Approximate values from a learned model for known or invented materials

- Si5O9Te (P2_1), pair of Te_Si and Si_Te antisite defects, charge: 0: ML-r²SCAN antisite pair formation energy (nearby sites) 6.42 eV